| compound | symmetry | theory | formation energy from the elements [eV atom⁻¹] |
|---|---|---|---|
| trigonal ZnZrO | No. 143 | ML-r2SCAN | -2.0 |
| triclinic Pb<sub>2</sub>B | No. 2 | ML-r2SCAN | 0.1 |
| triclinic MoAs<sub>4</sub>O<sub>12</sub> | No. 2 | ML-r2SCAN+U | -1.4 |
| triclinic Ce(H<sub>2</sub>PO<sub>2</sub>)<sub>3</sub>·H<sub>2</sub>O | No. 2 | ML-r2SCAN+rVV10 | -1.5 |
| rhombohedral AlCrUO<sub>6</sub> | No. 146 | ML-r2SCAN+U | -3.0 |
| Co2Pd5Rh5 | Pbam | ML-r2SCAN | 0.0 |
| orthorhombic Ba<sub>4</sub>YbBiRhAu<sub>2</sub> | No. 65 | ML-r2SCAN | -0.8 |
| orthorhombic CsK<sub>2</sub>Mg<sub>3</sub>F<sub>9</sub> | No. 63 | ML-r2SCAN+rVV10 | -3.6 |